# Estimates from a network trained on simulations for possibly hypothetical materials (not first-principles results)

[ML-r2SCAN meta-GGA] RbSbO₃ [R3̄, rhombohedral] (remark: without LO-TO splitting): top zone-centre optical mode = 674 cm^-1
[ML-r2SCAN+rVV10] BeGeSb2 [I-42d] (remark: without LO-TO splitting): top zone-centre optical mode = 506 cm^-1
[ML-r2SCAN+U] MgMn16GeS4O16 [Pnma] (remark: without LO-TO splitting): top zone-centre optical mode = 654 cm^-1
[ML-r2SCAN meta-GGA] SrZr₂N₂S₂ [Amm2, orthorhombic] (remark: without LO-TO splitting): top zone-centre optical mode = 675 cm^-1
[ML-r2SCAN meta-GGA] Bi3Se4Cl [P21/m] (remark: without LO-TO splitting): top zone-centre optical mode = 206 cm^-1
[ML-r2SCAN+rVV10] zinc beryllium rhodium sulfide (Zn₇Be₈RhS₁₆) [P1, triclinic] (remark: without LO-TO splitting): top zone-centre optical mode = 590 cm^-1
[ML-r2SCAN meta-GGA] LaLu7O12 [I212121] (remark: without LO-TO splitting): top zone-centre optical mode = 611 cm^-1
[ML-r2SCAN+rVV10] yttrium gallium oxide (Y₃GaO₆) [Cmc2₁, orthorhombic] (remark: without LO-TO splitting): top zone-centre optical mode = 678 cm^-1
[ML-r2SCAN meta-GGA] W-Rh-Pt compound WRh₂Pt₄ [C2/m, monoclinic] (remark: without LO-TO splitting): top zone-centre optical mode = 215 cm^-1
[ML-r2SCAN meta-GGA] Ta-Pd compound TaPd₂ [Immm, orthorhombic] (remark: without LO-TO splitting): top zone-centre optical mode = 194 cm^-1
[ML-r2SCAN meta-GGA] Cs4Re2O9 [P4/n] (remark: without LO-TO splitting): top zone-centre optical mode = 938 cm^-1
[ML-PBE0] SrMgGe₃F₁₂ [I4/mmm, tetragonal] (remark: without LO-TO splitting): top zone-centre optical mode = 613 cm^-1